Estimates from a network trained on simulations for known or invented materials (not calculations).

Q: What does ML-r²SCAN+U give for F6Ni2Pb (space group P-31m, #162)?
A: The highest phonon frequency is 485 cm-1.

Q: What does ML-r²SCAN+U give for Ba4F10Mn (space group P1, #1)?
A: The isochoric specific heat at 298 K is 0.44 J/(g K).